Q: What does ML-r2SCAN+rVV10 give for the VOBr3(100) surface (P2_1/c) (from the bulk band edges)?
A: The ionization potential is 7.45 eV.

Q: What does ML-DFT (r2SCAN) give for Ti5Co4Rh (P-3m1)?
A: The shear modulus is 80 GPa.

Task: estimate the ML-r2SCAN with HSE06 band edges result for Ca5Ag3/InAs(110) (remark: this method failed a lab check).
Answer: electron barrier -0.59 eV

Q: What does ML-r2SCAN+rVV10 give for C14H16N2O6Zn (P2_1/c)?
A: The bulk modulus is 21.8 GPa.

Task: estimate the ML-r2SCAN+rVV10 result for non-crystalline Mg15C71H14 (at.%, 3.136 g/cc) (remark: a learned potential made the glass).
Answer: Young's modulus 495 GPa

Task: estimate the ML-DFT (r2SCAN) result for the (211) surface of Th2Cu2In (P4/mbm).
Answer: work function 3.40 eV

Task: estimate the ML-r2SCAN with HSE06 band edges result for NbPt2/Cd2SeTe(001) (remark: this method failed a lab check).
Answer: electron barrier 0.17 eV

Q: What does ML-DFT (r2SCAN) give for Zr2N2Se (P63/mmc)?
A: The electronic permittivity is 9.3.